Compound	Space group	System	Method	Remark	Result
amorphous Hf0.6Sc0.4O1.5 on GaAs	-	-	ML-r²SCAN with hybrid band edges	a learned potential made the glass; this method failed a lab check	CBO (Hf0.6Sc0.4O1.5 relative to GaAs) 2.03 eV
monoclinic MnRh3Sb4(301)	C2/c	-	an ML model of the study of adsorption in HSE06 (starting from r²SCAN's structures)	-	OH adsorption energy (HSE06) 0.11 eV
monoclinic Ba2Pt2In(100)	C2/c	-	ML-DFT-r2SCAN	-	surface formation energy 0.63 J/m²
orthorhombic Al2Sc3Ta4	Cmce	-	ML-DFT-r2SCAN	-	ħω_p 2.49 eV
rhombohedral La3ScIn2Ag6Sn6	R3m	-	ML-DFT-r2SCAN	-	B0 70 GPa
trigonal Lu8GeTe2	P-31m	-	ML-optB86b-vdW	-	formation enthalpy -0.56 eV/atom
orthorhombic LaYNiRh(011)	Amm2	-	ML-DFT-r2SCAN	-	work function φ 2.71 eV
monolayer InSe on As(01-12)	-	-	ML-r²SCAN+rVV10	-	unrelaxed work of adhesion 0.28 J/m²
hexagonal YZr3N4	P6_3/mmc	-	ML-DFT-r2SCAN	-	estimated band gap Eg 0.00 eV
tetragonal HoMn2Ge2	I422	-	ML-r²SCAN+rVV10	-	formation enthalpy -0.55 eV/atom
monoclinic Li2CdCrRe2B6P12	Cm	temperature: 300	ML-DFT-r2SCAN	-	direction-averaged phonon thermal conductivity of the isotopically pure crystal at room temperature from the Boltzmann transport equation with r2SCAN 11.1 W/(m K)
a-SiO2/a-HfO2 heterostructure with a ternary oxide interlayer of 50 cation% La and 50 cation% Gd	-	-	ML-DFT-r2SCAN	a learned potential made the glass; this method failed a lab check; the HfO2 is largely crystalline	change in threshold voltage -0.564 V
monoclinic Mg3V6Cd4Cu2O24	Pm	-	ML-GW (G0W0 from r²SCAN)	-	estimated band gap Eg 2.79 eV
Ag4ZnGe2S7	P1	(010) surface	ML-RPBE	-	energy of hydrogen adsorption with the revised Perdew–Burke–Ernzerhof (RPBE) functional 0.31 eV
rhombohedral CaZrO3(11-20)	R-3	-	ML-RPBE	-	energy of carbon adsorption with the revised Perdew–Burke–Ernzerhof (RPBE) functional 4.49 eV
LaNi3 on AlN(000-1)	-	-	ML-r²SCAN with HSE06 band edges	this method failed a lab check	n-type SBH 2.86 eV
tetragonal Sn5Ga2Se8	I-4m2	neutral selenium vacancy, Se-rich	ML-r²SCAN+rVV10	-	E_form 1.95 eV
MgCl2	P42/mnm	-	ML-DFT-r2SCAN	-	r2SCAN high-frequency relative permittivity 2.85
Zr3IrCu2	Cmmm	-	ML-DFT-r2SCAN	-	formation enthalpy -0.40 eV/atom
monoclinic CsHf2Br9	P2/c	-	ML-r²SCAN+rVV10	-	estimated band gap Eg 3.45 eV
a-Hf–Si–Se (23 at.% Hf, 29 at.% Si and 48 at.% Se)	-	-	ML-DFT-r2SCAN	a learned potential made the glass	zero-frequency dielectric constant 12.8
hexagonal Ir2SbTe	P-6m2	-	ML-r²SCAN, quasi-harmonic to first order	-	r²SCAN orientation-averaged coefficient of linear thermal expansion at room temperature 10.0 ppm/°C
monoclinic SnMoO5	Cm	-	ML-DFT-HSE06	-	estimated band gap Eg 3.23 eV
Al2O3–crystalline SiNbN2 interface	-	-	ML-DFT-r2SCAN	a learned potential made the glass; this method failed a lab check	effective work function of the metal on the dielectric 4.25 eV
a-SiO2/a-HfO2 heterostructure with a ternary oxide interlayer of 50 cation% Gd and 50 cation% Sr	-	-	ML-DFT-r2SCAN	a learned potential made the glass; this method failed a lab check; the HfO2 is largely crystalline	change in threshold voltage -0.859 V
monolayer WS2 contacted by Ti2CCl2	-	-	ML-r²SCAN+rVV10	-	unrelaxed work of adhesion 0.30 J/m²
tetragonal CaZrRu2(112)	P4/mmm	-	ML-r²SCAN+rVV10	-	work function φ 3.28 eV
Y0.5Bi0.5Sc0.75Lu0.25O3/La0.5Y0.5Sc0.5In0.5O3 interface, pseudomorphic on Ba0.5Pb0.5Zr0.5Ge0.5O3(001)	-	-	an ML model of a dielectric-dependent hybrid+SOC	this method failed a lab check	VBO (Y0.5Bi0.5Sc0.75Lu0.25O3 relative to La0.5Y0.5Sc0.5In0.5O3) 0.90 eV
aluminum amorphous alloy (ρ = 3.534 g/cm³)	-	-	ML-r²SCAN+rVV10	a learned potential made the glass	formation energy per atom (E_form) 0.15 eV/atom
LaZn4 on Ge(110)	-	-	ML-r²SCAN with HSE06 band edges	this method failed a lab check	n-type SBH 0.54 eV
hexagonal Zr(0001)/cubic GaAs(111)B, coincidence cell 2	-	-	ML-r²SCAN+rVV10	this method failed a lab check	work of separation 3.33 J/m²
rhombohedral AgLuSe2(01-15)	R-3m	from the bulk band edges	ML-DFT-HSE06	-	E_vac − E_VBM 5.57 eV